Values estimated by a neural network

crystal; symmetry; case; method; work function φ [eV]
TiIn7; P4/nmm; (114)-oriented surface; ML-r²SCAN; 4.0
C2Rh3Ga; R-3m; (01-12)-oriented surface; ML-r²SCAN; 4.7